Formula & Space group & Case & Theory & Remark & Result \\
\hline
ZrFe$_4$Al & No. 216 & - & ML-r²SCAN & - & free-carrier plasma frequency 3.12 eV \\
LaScI$_6$ & No. 4 & temperature: 300 & ML-r²SCAN+rVV10 & - & isotopically pure average lattice thermal conductivity at 300 K (r2SCAN, BTE) 0.40 W/m-K \\
CaSnO3/BaSnO3 on NaNbO3(001) & - & - & an ML model of a dielectric-dependent hybrid + spin-orbit coupling & this method failed a lab check & ΔE$_c$ (BaSnO$_3$ relative to CaSnO$_3$) -1.29 eV \\
Ca$_2$Mg$_3$InGa$_4$ & No. 91 & - & ML-r²SCAN & - & formation energy -0.35 eV/atom \\
amorphous Al$_2$O$_3$–GaSc interface & - & - & ML-r²SCAN & a learned potential made the glass & unrelaxed W$_{sep}$ 2.82 J/m² \\
KCaGd2AlZnO7 & P-1 & - & ML-r²SCAN and HSE06 & - & total (electronic + ionic) dielectric constant 14.2 \\
stack of two Fe$_2$Se$_5$ monolayers & - & - & ML-r²SCAN+rVV10 & this method failed a lab check & ideal work of separation 0.417 J/m² \\
Ti2Re & P-3m1 & - & ML-r²SCAN & - & bulk modulus 186 GPa \\